Properties predicted by machine learning for materials that may not exist (not simulated directly)

Crystal, Space group, System, Functional, Remark, Result
Be2ZnTe2SeS6, C2/c, -, ML-r²SCAN shifted to the HSE06 gap, -, RI (long-wavelength limit) 2.91
Cd2As2O7, P21, -, ML-r²SCAN, -, D_calc 5.45 g/cm³
orthorhombic Ir3Pd4MgLa2, Cmc21, -, ML-r²SCAN, -, imaginary part of the dielectric function at 633 nm 23.8
tetragonal PtMoTiY, P4mm, -, ML-r²SCAN, -, root-mean-square Fermi velocity 4.05 ×10⁵ m/s
orthorhombic TiNa2BaS4, I222, -, ML-r²SCAN, -, effective longitudinal optical phonon frequency 26.7 meV
Nb4CoAs, I422, -, ML-r²SCAN, -, 33 component of the elastic stiffness tensor in Voigt notation 346 GPa
Ti(0001)/RuO2(100) (rutile structure), -, -, ML-r²SCAN+rVV10, this method failed a lab check, W_ad (capped at 2γ_metal) 4.70 J m-2
monoclinic Pb3Sr4K5S4, Pc, -, ML-r²SCAN, -, D_calc 3.99 g/cm³
trigonal NiSiTeO6, P-31c, "neutral O monovacancy (V_O), μ_O at the O-rich limit", ML-r²SCAN, -, Δμ_tot -0.01 Bohr magnetons
tetragonal AlGaLi, P42/mmc, -, ML-r²SCAN, -, "ε″ (interband, 0.75 eV) 16.7"
cubic GaNiNb, F-43m, -, ML-r²SCAN, -, Young's modulus 239 GPa
rhombohedral Pt9Mg3Ca4Sr2, R-3m, -, ML-r²SCAN, "probably metallic, and in good metals electrons carry most of the heat", κ_min 0.587 W/m·K
Ti3N2O, Pc, -, ML-r²SCAN, -, electrical resistivity times electron mean free path (ρ·λ) for transport along the best axis 13.5 ×10⁻¹⁶ Ω m²
triclinic Ti8Zn2SrO19, P1, -, ML-r²SCAN, -, energy separation between the two highest valence bands 0.023 eV
trigonal AlCdAgF6, P-31c, -, ML-r²SCAN, -, conduction-band effective mass parallel to the ab plane 0.54 m0
"a-Ge-Se-Te-Sb (32 at.% Se, 21 at.% Te and 14 at.% Sb, balance Ge)", -, -, ML-r²SCAN+rVV10, a learned potential made the glass, average bond distance 2.614 Å